These calculated values have been blurred a little, so none is exact.

Checked the approximate HSE metastable charge-state transition level (0/-1) under the CBM for O-site N neighboring Zn-site Li in InGaZnO₄ (P2/m, long-range-ordered alloy) and got about 2.12 eV.
With the approximate r2SCAN+rVV10 with HSE06 band edges functional, the band offset CBM(top layer) − CBM(bottom layer) for monolayer LaOCl stacked on monolayer antimonene works out to about 1.1 eV.
Applied to the Au–vacancy pair moving on the Ir sublattice in Ir, approximate r²SCAN gives the Arrhenius activation energy for diffusion as 3.4 eV.
Using approximate HSE, we find that the binding energy Eb (Fermi level at the host's own trapped hole's level, positive if bound) for interstitial O neighboring O-site Cl in monoclinic ZrO₂ (P2₁/c) (remark: Cl_O–O_i(+5) has rearranged away from the named sites; the host may rearrange around Cl_O–O_i(+5); Cl_O–O_i(+5) may not be converged; the host may rearrange around Cl_O(+3)) is -0.16 eV.
Based on approximate HSE06+SOC, the band offset VBM(first layer) − VBM(second layer) for the junction between Si₀.₆₅₆₂₅Ge₀.₃₄₃₇₅ and Si₀.₉₃₇₅Sn₀.₀₆₂₅ on Si(001) is estimated at about 0.12 eV.
According to approximate r2SCAN (Ansatz, on a learned potential's structure, grain ang: 14, mesh ang: 32), the grain boundary segregation energy per defect for a (10-11) GB in Ru with O inserted in interstice 2 equals about -1.38 eV.
For the PdP₂O₆(010)/NbRuSb(110) interface, the band offset VBM(film) − VBM(substrate) at the approximate r2SCAN+rVV10 with HSE06 band edges level of theory is about -1.7 eV.
The approximate HSE data give the [0 0 1] migration barrier for Kᵢ diffusion in zircon-type ZrSiO₄ (1+ charge state) as 0.0 eV.
